Machine-learning estimates, not calculations

formula	theory	remark	interfacial work of separation [J/m^2]
tetragonal Zr₅Te₄(110)/hexagonal Co(101̄0)	ML-predicted r2SCAN+rVV10	-	2.03
tetragonal Ba₂PbO₄(001)/half-Heusler ZrCoBi(110)	ML-predicted r2SCAN+rVV10	-	2.18
tetragonal TiH₂(112)/cubic ErSb(100)	ML-predicted r2SCAN+rVV10	-	1.48
Pnma PtSi(011) on I4/mcm TiSb2(101)	ML-predicted r2SCAN+rVV10	-	1.65
orthorhombic IrSi(101)/rhombohedral CaGa₂As₂(101̄4)	ML-predicted r2SCAN+rVV10	this method failed a lab check: work of separation	1.54
orthorhombic YSi(111)/tetragonal Sn(100)	ML-predicted r2SCAN+rVV10	-	1.5
monoclinic Ni₃Sn₄(100)/tetragonal RbAlF₄(100)	ML-predicted r2SCAN+rVV10	this method failed a lab check: work of separation	0.5
Im-3m Na(100) on R-3m PdCoO2(01-15)	ML-predicted r2SCAN+rVV10	-	1.89
tetragonal Zr₉S₂(001)/A15 Cr₃Si(100)	ML-predicted r2SCAN+rVV10	-	4.11
orthorhombic ZrSi(010)/tetragonal BiOI(001)	ML-predicted r2SCAN+rVV10	this method failed a lab check: work of separation	0.24
Cd(0001)–Ti-ended 211 MAX-structured Ti₂SnC(0001) interface	ML-predicted r2SCAN+rVV10	this method has passed no lab check, and failed one on pairs that react	2.84
pyrochlore La₂Sn₂O₇(100)/B1 CdO(100)	ML-predicted r2SCAN+rVV10	-	1.12
hexagonal Ti₂AlC(0001)/monoclinic Sr₂Ru₃O₁₀(101̄)	ML-predicted r2SCAN+rVV10	-	6.68
cubic RuAl(100)/monoclinic ZrO₂(111̄)	ML-predicted r2SCAN+rVV10	this method failed a lab check: work of separation	2.16
monoclinic Ta₆S(101̄)/trigonal SiO₂(101̄0)	ML-predicted r2SCAN+rVV10	this method failed a lab check: work of separation	2.93
orthorhombic Sb₂Se₃(101)/tetragonal BaTiO₃(110)	ML-predicted r2SCAN+rVV10	-	0.54